Learned estimates of DFT results for real and hypothetical materials (not first-principles results)

- tetragonal RbCd2InSe4 [I-42m], (0 0 1) surface: ML-r²SCAN surface energy 0.33 J/m2
- tetragonal Nb2V3Co5B15 [I41/amd]: ML-r²SCAN shear modulus 216 GPa
- monoclinic Ni(V2Cl8N2)(V2O4) [C2/m]: ML-r²SCAN+rVV10 hole mass 5.1 m_e
- hexagonal Y5Cu6 [P-6m2], (10-10) surface: ML-r²SCAN work function 3.08 eV
- AgBTe2 [I-42d], Te on B's site: ML-HSE (remark: further charges may be stable) transition level above valence band (0/-1) 0.70 eV
- tetragonal Li8N2Se [I41md], P_Se, defect formation energy minimized over growth conditions: ML-r²SCAN with HSE06 band edges (remark: further charges may be stable) formation energy with Fermi level in mid gap 0.13 eV
- GeSb2Te4 [R3m], Al on Ge's site: ML-HSE (remark: further charges may be stable) transition level above valence band (0/-1) 0.18 eV
- junction between InxAl1−xAs (x = 0.625) and ZnxMg1−xSe (x = 0.1875), (001) orientation, at the in-plane lattice constant of InP: ML-HSE06+SOC (remark: this method failed a lab check) electron barrier from the first layer into the second 0.52 eV
- orthorhombic TiTaN3 [Cmcm], S_N: ML-HSE (remark: further charges may be stable) transition level above valence band (+1/0) 0.64 eV
- junction between β-Al0.25In0.5Ga1.25O3 and β-AlxIn1−xGaO3 (x = 0.5), (001) orientation, at the in-plane lattice constant of β-In0.25Al1.75O3: an ML model of a dielectric-dependent hybrid+SOC (remark: this method failed a lab check) hole barrier from the first layer into the second -0.05 eV
- film of nickel monosilicide on aluminum antimonide (001): ML-r²SCAN interface energy 1.12 J/m²
- tetragonal KTl2Cr3Cu3F18 [I-4], (2 1 1) surface, from the bulk band edges: ML-HSE ionization potential 7.49 eV
- tetragonal Mg2Ge6Co [P42/mnm]: ML-r²SCAN plasma frequency 3.68 eV
- CaSiF6·6H2O [P21/c]: ML-r²SCAN+rVV10 electron effective mass 0.58 m_e
- Cu(111) on ZnAl2O4(001) (spinel structure): ML-r²SCAN+rVV10 (remark: this method failed a lab check) work of separation 0.87 J/m²
- rhombohedral MgMoF6 [R-3], (01-12) surface, from the bulk band edges: ML-HSE ionization potential 8.36 eV
- triclinic Hf3Ag7AuI4F18 [P-1]: ML-r²SCAN formation energy -2.30 eV/atom
- cubic La12Rh6Sn [Im-3], (2 1 1) surface: ML-r²SCAN work function 2.69 eV
- fluorite-type lead fluoride (111) with a copper (111) overlayer: ML-r²SCAN+rVV10 with HSE06 band edges electron barrier 2.34 eV
- ZnTa2O6 [P42/mnm], interstitial Ta: ML-HSE (remark: further charges may be stable) transition level above valence band (0/-1) 3.98 eV
- orthorhombic MgGa2C2 [Cmce], neutral V_C, carbon-rich environment: ML-r²SCAN formation energy 1.39 eV
- glassy Sb0.36S0.29Te0.26In0.09: ML-r²SCAN+rVV10 (remark: a learned potential made the glass) Young's modulus 24.1 GPa
- triclinic Ca2Zr5O12 [P-1], (2 2 -1) surface: ML-r²SCAN+rVV10 ionization potential 6.49 eV
- glassy Y0.87Ti0.13Ox: ML-r²SCAN (remark: a learned potential made the glass) static dielectric constant 19.4
- orthorhombic Na7NbO6 [Pna21]: ML-r²SCAN shear modulus 26.0 GPa
- tetragonal AlInAs2 (100) [zincblende (110)]/tetragonal zinc germanium phosphide (110) junction: ML-r²SCAN+rVV10 with HSE06 band edges valence offset (film less substrate) 0.07 eV
- Mg5SeS4 [R-3m]: ML-r²SCAN, without spin-orbit coupling, over all directions electron effective mass 0.40 m_e
- crystalline Mo3HfN4 on amorphous ZrO2 with 2 O/nm² between them: ML-r²SCAN (remark: a learned potential made the glass; this method failed a lab check) effective work function 4.18 eV
- orthorhombic Ca2HfS4 [Pbam], neutral V_Hf, hafnium-rich environment: ML-r²SCAN formation energy 9.39 eV
- monoclinic MgSnP2 [C2/c]: ML-HSEsol electronic permittivity 9.9
- WSSe monolayer (S side down) in contact with palladium (100): ML-r²SCAN+rVV10 with HSE06 band edges (remark: this method failed a lab check) electron barrier 0.91 eV
- MoSi2N4 monolayer in contact with vanadium disulfide: ML-r²SCAN+rVV10 with HSE06 band edges (remark: this method failed a lab check) electron barrier 1.86 eV